Estimates only: a machine-learned model predicted what each named method would give, and no value below is a calculation or measurement. Some random noise has been added.

The association energy (energy released on pairing, with all species neutral) obtained with surrogate HSE06 for the 1NN complex of Si occupying one Sn site with the Li-on-Sn substitution in litharge-type SnO is 1.1 eV.
In surrogate HSE06, the defect-defect binding energy associated with the B_Mo substitutional defect in the first coordination shell of an extra Pt atom on the monolayer in monolayer MoSe2 (remark: all defects neutral) is 3.9 eV.
With exchange and correlation described by surrogate r2SCAN, the segregation energy (energy change on moving the dopant from inside the semiconductor to its most stable interface site) for an extra Na atom between lattice sites at an interface site in the TiCu/Si(001) stack (remark: an idealized interface) is about -0.97 eV.
We report the surrogate HSE06 defect-pair binding energy for P occupying one O site in the first coordination shell of the Sc_i defect in wurtzite BeO (remark: all defects neutral) as 5.9 eV.
Evaluating the bulk-to-interface transfer energy (dopant energy at the best interface site minus that in the semiconductor) for the HfGe/Ge(110) heterointerface hosting Sn at a site normally held by Ge (remark: an idealized interface) with surrogate r2SCAN gives -0.4 eV.
This section concerns a single Mg atom replacing Ge sitting between the Pt2Ge film and the Ge(111) surface (remark: an idealized interface), whose minimum segregation energy (interface minus semiconductor interior, at the most favourable site) in surrogate r2SCAN is about -2.4 eV.
For reference, the surrogate HSE06 defect-pair binding energy (all species neutral, positive for attraction) for a pair of adjacent defects in wurtzite GaN comprising an interstitial Na atom and the Al_i defect is 1.30 eV.
If surrogate r2SCAN+rVV10 is used for Ru(0001) on LaAlO3(10-14) (rhombohedral perovskite structure) with 7.4e14 H atoms per square centimetre trapped beneath the film (remark: this method failed a lab check: a work of adhesion's change between two substrates), the resulting work of separation is about 1.3 J/m2.
Property: segregation energy (negative when the best interface site is more stable than a site inside the semiconductor); system: Co at an interstitial site sitting between the Pd film and the Si(110) surface (remark: an idealized interface); surrogate r2SCAN value: -1.54 eV.
The surrogate HSE06 data give the trapping energy (energy released when the neutral cluster binds one more neutral interstitial) for the defect in silicon made by adding one Cr atom in an interstitial position to a single C3V defect as 3.0 eV.
Surrogate HSE06 predicts the neutral complex binding energy for a complex of Ag at a site normally held by Al and the Mo_Al substitutional defect at nearest-neighbour separation in θ-Al2O3 to be 1.8 eV.
For a system consisting of a single Sn atom replacing Si at the interface of LaGa2 on Si(110) (remark: an idealized interface), the surrogate r2SCAN interfacial dopant segregation energy is -0.99 eV.
System: one N atom in place of a host O atom and In on the Al sublattice in adjacent positions in the θ-Al2O3 lattice (remark: all defects neutral); functional: surrogate HSE06; pairwise binding energy: 0.21 eV.
Result for C on a host lattice site at an interface site in the Zr2Si/Ge(111) stack (remark: an idealized interface), surrogate r2SCAN level, bulk-to-interface segregation energy: -1.69 eV.
Going by surrogate HSE06, the defect-defect binding energy for the Pt interstitial and interstitial Hf on neighbouring sites in SiGe, ordered as zinc blende (the real alloy is random) (remark: all defects neutral) should be 1.3 eV.
In surrogate HSE06, the binding energy (drop in energy from two distant neutral defects to one neutral pair) associated with H at a site normally held by As in the first coordination shell of a vacant Al site in zinc-blende AlAs is 2.1 eV.
Estimated defect-defect binding energy for the 1NN complex of Se substituting for As with interstitial Zr in InGaAs2 (P-4m2) (remark: all defects neutral) (surrogate HSE06): 0.0 eV.
Surrogate HSE06 puts the pair dissociation energy (energy needed to split the neutral pair into isolated neutral defects) for one Cu atom in an interstitial position directly beside the Au_i defect in Si (Fd-3m) at 0.72 eV.
